Estimated by a model fitted to DFT

a BeO(10-10)/Li3As(10-10) stack was studied in ML-estimated r²SCAN+rVV10, where its ideal work of separation equals 0.78 J/m2.
a MgAu(110)/Co2MnGa(110) stack was studied in ML-estimated r²SCAN+rVV10, where its ideal work of separation equals 2.65 J/m2.
Within ML-estimated r²SCAN+rVV10, an InP(111)B/MgO2H2(0001) stack is found to have an ideal work of separation of 0.61 J/m2.
Within ML-estimated r²SCAN+rVV10, a CoB(110)/Bi2OS2(001) stack (remark: this method failed a lab check: work of separation) is found to have an ideal work of separation of 1.2 J/m2.